Machine-learning estimates (not first-principles results)

R-3m MgCN2(01-12) on I4/m Nb5Se4(110) by ML-r2SCAN+rVV10 (remark: this method failed a lab check) -> interfacial work of separation 0.59 J m⁻²